Estimates, from a fitted model

For each compound: ML-estimated electron effective mass [m_e]; ML-estimated polycrystalline bulk modulus [gigapascals]; ML-estimated formation enthalpy per atom [eV/atom]; ML-estimated highest zone-center phonon frequency [cm-1]
Nb2SrSb2O11 is 1.27 96 -2.44 919
CdSb2 is 0.154 34.4 -0.03 183
Mg3GaInO6 is 0.333 153 -2.63 689
Fe0.969Sb2.88As0.12S6 is 1.39 33.4 -0.33 364
Sr3GdAlO6 is 1.40 118 -3.39 703
Li3Sn0.08Bi0.92 is 0.357 28.0 -0.58 367
Ni2MgSe3 is 0.86 75 -0.65 282
Cd1.45In1.1Sn0.45N0.4O3.6 [Fd-3m, #227] is 0.190 152 -1.47 731
Cd1.45In1.1Sn0.225Zr0.225O4 is 0.233 158 -1.84 679
NiS1.62Se0.38 [Pa-3, #205] is 1.66 86 -0.42 459
PrBr0.9I2.1 is 0.89 24.2 -1.89 158
Ba3GaSb3 is 0.63 30.6 -1.03 184
SiS1.5O0.5 [P3_121, #152] is 0.67 27.0 -1.41 925
RuKO3 is 4.37 62 -1.39 674
Pb0.91Sn0.09Se [Fm-3m] is 0.0481 52 -0.49 48.4
AlS0.37Te0.63 is 0.56 36.3 -0.69 443